Machine-learning estimates, not calculations

Formula	Space group	System	Functional	Remark	(1-/3-) level relative to the valence band maximum [eV]
monoclinic HfO2	P21/c, #14	Li-S pair (LiHf–SO)	ML-estimated HSE06	shallow levels aren't counted	3.04